Approximate values from a learned model for real and hypothetical materials

## Cd (0001)/Ca-ended CaZrO3 (010)
ML-r2SCAN+rVV10 results
remark: this method failed a lab check
work of separation: 0.68 J/m²

## CuZn (110)/LiF (110)
ML-r2SCAN+rVV10 results
remark: this method failed a lab check
work of separation: 0.48 J/m²